- MoP(10-10) [P-6m2]/In4Sn3O12(001) [P-1]: ML-r2SCAN+rVV10 with HSE06 band edges (remark: this method failed a lab check) Schottky barrier to the valence band 3.2 eV
- RbKNi(CN)4 (space group C2/c, #15): ML-r2SCAN shifted to the HSE06 gap direct absorption onset at α = 1 μm⁻¹ 5.0 eV
- Mn3AuC (space group Pm-3m): ML-r2SCAN meta-GGA transport spin polarization Pt 32 %
- MoNiNpO6 (space group P312, #149): ML-r2SCAN+U polaron effective mass m*p (electron) 4 m0